These calculated values have been blurred a little, so none is exact.

Evaluating the migration barrier (in all three dimensions) for the ruthenium–vacancy pair moving on the nickel sublattice in fluorite-type nickel disilicide (remark: The final single points moved r2SCAN's barrier by +0.33 eV, so it depends on the k-points, or on which electronic state a run finds; In r2SCAN the search met a form with two or more host atoms on other elements' sites, 2.3 eV under the path's top; The r2SCAN search in 96 sites also met a path whose top is at only about 3.0 eV) with approximate DFT (r2SCAN) gives 4.03 eV.
Approximate DFT (r2SCAN) predicts the migration barrier (in all three dimensions) for Hf migration by the interstitial mechanism in GaSb (F-43m, zinc-blende, charge +1, unpaired electrons: 3) (remark: If the spin changes on the way, to 1 unpaired electrons, the barrier in r2SCAN could be as low as 1.19 eV) to be 1.34 eV.
Based on approximate DFT (r2SCAN), the transition level above valence band (+1/0) for Sn on Si's site next to interstitial N in diamond cubic Si (Fd-3m) is estimated at 0.10 eV.
Applied to AlGaAs2(112) [zincblende (110)] on a Bi2GeO5(100) substrate, approximate r2SCAN+rVV10 with HSE06 band edges gives the conduction offset (film less substrate) as about 0.87 eV.
The approximate r2SCAN+rVV10 prediction for the work of separation of a film of InGaO3(11-20) on SrHCl(001) is 0.7 J/m².
The predicted hole barrier from the lower sheet into the upper for 1L-PdSe2/1L-HfSe2 (remark: this method failed a lab check: barrier for holes), using approximate r2SCAN+rVV10 with HSE06 band edges, is about 0.2 eV.
If you need the energy relative to the main interface site (in place of Si, in the first atomic layer of Si) for Be substituting for Ge or Si at the Ge/Si(111) heterointerface (1.95 x 10^14 cm^-2), approximate DFT (r2SCAN) gives about 0.6 eV.
For substitutional S on the N site at the Al0.25Ga0.75N/GaN(0001) interface (2.85 x 10^14 cm^-2), the energy relative to the main interface site (in place of N, in the interior of Al0.25Ga0.75N) at the approximate DFT (r2SCAN) level of theory is about 0.12 eV.
For the rhenium–vacancy pair moving on the gold sublattice in fcc gold, we find the approximate DFT (r2SCAN) vacancy formation energy to be 0.29 eV.
If approximate hybrid DFT (HSE06) is used for arsenic interstitial migration in bulk 2H-tungsten diselenide (q = 0, unpaired electrons: 1), the resulting migration barrier (within the (0 0 1) plane) is 1.3 eV.
Modelling a Σ7(123) grain boundary in W with O in hole 1 with approximate DFT (r2SCAN), one finds that the segregation energy per defect is -3.36 eV.
With exchange and correlation described by approximate r2SCAN (Ansatz, on VASP's structure), the shift of the electron barrier for As for Si in plane 5 (site 4, with 4 Si as neighbours) at a contact of amorphous Ti0.50Si0.50 on Si, sample 14 is about -0.7 eV.
Estimated partition energy (inside Ge less inside Si) for Mg substituting for Ge or Si at the Ge/Si(110) heterointerface (1.59 x 10^14 cm^-2) (approximate DFT (r2SCAN)): -1.10 eV.
